Formula	Method	Remark	E_form [eV atom⁻¹]
glassy GaSiSbTeSe (atomic ratio Ga:Si:Sb:Te:Se = 42:5:20:7:26)	ML-r2SCAN+D3	a learned potential made the glass	-0.3
glassy Si–Ti–O–N (26.5 at.% Si, 7.9 at.% Ti, 59 at.% O and 6.6 at.% N)	ML-r2SCAN	a learned potential made the glass	-2.7
glassy GeSiSe (atomic ratio Ge:Si:Se = 37:7:56)	ML-r2SCAN+D3	a learned potential made the glass	-0.2
glassy Si–Ta–O (27.3 at.% Si, 5.2 at.% Ta and 67.5 at.% O)	ML-r2SCAN	a learned potential made the glass	-2.9
glassy Si–Y–Ta–O–N (22.4 at.% Si, 8.9 at.% Y, 4.3 at.% Ta, 55.4 at.% O and 9 at.% N)	ML-r2SCAN	a learned potential made the glass	-2.8
amorphous As84Ta9Sr7 oxynitride with 10% N	ML-r2SCAN	a learned potential made the glass	-1.9
amorphous Si48Al38La14 oxide	ML-r2SCAN	a learned potential made the glass	-3.1
amorphous Sb14Ti20Te59Se7	ML-r2SCAN+D3	a learned potential made the glass	-0.3